# Neural-network predictions for known or invented materials (not calculations)

a-Sb27Se33Te40
functional: ML-r2SCAN+rVV10
remark: a learned potential made the glass
ΔEf: -0.04 eV atom⁻¹

tetragonal PdRh2Nb (space group P4/mmm, tetragonal)
functional: ML-DFT (r2SCAN)
plasma frequency: 4.76 eV

W(110) on a Ti2N(101) (anti-rutile structure) substrate
functional: ML-r2SCAN+rVV10
remark: this method failed a lab check
interfacial work of separation: 3.83 J/m2

TiS3 monolayer/1T-TaSe2 interface
functional: ML-r2SCAN+rVV10 with HSE06 band edges
remark: this method failed a lab check
barrier height ΦBn: 0.45 eV

monoclinic KY6Se2S3 (space group C2/m, monoclinic), neutral K vacancy, K-rich
functional: ML-r2SCAN+rVV10
formation enthalpy: 0.89 eV

Im-3m Na(110)/Pnma GdAlO3(100), lattice match 2
functional: ML-r2SCAN+rVV10
remark: this method failed a lab check
interfacial work of separation: 0.75 J/m2

rhombohedral Al3O3N (space group R-3m, rhombohedral), (10-10) surface
functional: ML-DFT (r2SCAN)
VBM depth below vacuum: 6.05 eV

F-43m InP(111)B deposited on I4/mmm Sr2TiO4(001)
functional: ML-r2SCAN+rVV10 with HSE06 band edges
valence band offset of InP with respect to Sr2TiO4: 2.03 eV

Fd-3m PrPt2(100) on I-42d ZnSnP2(110)
functional: ML-r2SCAN+rVV10
remark: this method failed a lab check
interfacial work of separation: 2.22 J/m2

a-La0.48Al0.45Hf0.07O1.535
functional: ML-r2SCAN+rVV10
remark: a learned potential made the glass
mass density ρm: 5.34 g/cc

triclinic Nb2Mg2O7 (space group P-1, triclinic), (01-1) surface, from the bulk band edges
functional: ML-DFT (r2SCAN)
VBM depth below vacuum: 8.07 eV

a-Ta0.81Y0.19O2.31
functional: ML-DFT (r2SCAN)
remark: a learned potential made the glass
static relative permittivity: 18.6

rhombohedral ZnCaSe2 (space group R3m, rhombohedral), pair of Ca_Zn and Zn_Ca antisite defects, charge: 0
functional: ML-r2SCAN+rVV10
energy cost of swapping two nearby atoms: 0.37 eV

amorphous Nb92Ba8 oxide
functional: ML-r2SCAN+rVV10
remark: a learned potential made the glass
Young modulus: 62 GPa

Fd-3m PrMg2(111)/Pm-3m LaMg(110)
functional: ML-r2SCAN+rVV10
remark: this method failed a lab check
interfacial work of separation: 1.72 J/m2

Ru3Ta4O14 (space group P42/mnm), (110) surface
functional: ML-DFT (r2SCAN)
r2SCAN-calculated hydrogen adsorption energy ΔE_H: -1.35 eV